Properties predicted by machine learning for materials that may not exist (not calculations).

ML-r2SCAN meta-GGA run on NiRh3V2 (Cmmm) finished: Im ε_inter at ħω = 0.75 eV = 68
ML-r2SCAN meta-GGA run on CLa4STe2 (P2/m) finished: unscreened plasma energy of the conduction electrons = 2.31 eV
ML-r2SCAN+rVV10 run on Al6Ca15In4N8P12 (C2/c), at a temperature of 300 K finished: heat-capacity-weighted anharmonic phonon linewidth as a percentage of frequency = 2.20
ML-r2SCAN meta-GGA run on CoCrCu2 (Immm) finished: Im ε_inter at ħω = 2 eV = 25.3
ML-r2SCAN+rVV10 shifted to the HSE06 gap run on Be3CdInLaMnSe7 (P2) finished: estimated onset–gap separation (E_onset − E_gap) = 0.310 eV
ML-r2SCAN meta-GGA run on Pd2AuHg (P4/mmm) finished: Im ε_inter at ħω = 3 eV = 10.3
ML-r2SCAN meta-GGA run on CSr2 (P4/mmm) finished: volume-normalised absorption cross-section of a small spherical particle in water over 400–700 nm = 61.8 μm²/μm³
ML-r2SCAN meta-GGA run on BaCu3Ge (P4/nmm) finished: energy of the lowest plasmon mode = 11.6 eV
ML-r2SCANh run on MgO4W (C2/m) finished: estimated E_gap with SO coupling = 5.55 eV
ML-r2SCAN meta-GGA run on B2InN3O2Si (P21/m) finished: ionic contribution to the dielectric constant = 4.28
ML-r2SCAN meta-GGA run on BiGe4Ru6 (P-6m2) finished: Im ε_inter at ħω = 1.25 eV = 33.3
ML-r2SCAN+rVV10 shifted to the HSE06 gap run on ZrSnI6 (P-31c) finished: refractive index nc at 589 nm = 2.99
ML-r2SCAN meta-GGA run on Ga2Ir10Ni2Se21 (P31m) finished: compressional wave velocity = 3.87 km/s
ML-r2SCAN meta-GGA run on CoMnRhSb (P4/nmm), neutral missing cobalt atom finished: change in net spin moment caused by a single vacancy = -2.980 μ_B
ML-HSE06 hybrid DFT run on Cl12K20O9Rb10 (I4/mmm) finished: estimated direct band gap = 2.42 eV
ML-r2SCAN meta-GGA run on Ba6La3N6Si4Zn2 (Pmma) finished: energy of the lowest plasmon mode = 9.9 eV